Estimated by a model fitted to DFT

Vacancy-assisted diffusion of substitutional S on O sites in tetragonal zirconia (P42/nmc) (neutral) was studied in ML-predicted r²SCAN, where its migration barrier equals 2.68 eV.

Within ML-predicted HSE, diffusion of interstitial Al in diamond-cubic silicon (Fd-3m) (+3 charge state) is found to have a migration barrier of 1.19 eV.